Estimates, from a fitted model

compound | ML-estimated fundamental gap [electron volts]
Co0.07Pb0.93O2 = 1.8
BaPrCuSe3 = 1.9
Ga3GeAg3Se8 = 1.9
Ce4Se2.85Nb0.15O4 = 1.8
S4Sm2Zn = 2.7
Pb3In2As3.7P0.3O16 = 3.5
ReSeO = 1.0
Ge0.95Ti0.05Cl4 = 4.4
Yb1.9Tb0.1Se3 = 1.4
Na2Ca3Ge6O16 = 5.0
K2PdSe8 = 1.5
Tl2SnGe2S6 = 2.1
Te2SbS1.67Se0.33I3 = 1.3
Mg5B0.6Au2.4O9F = 2.7
RbAuN3 = 2.8
KFe(SO3)2 = 3.4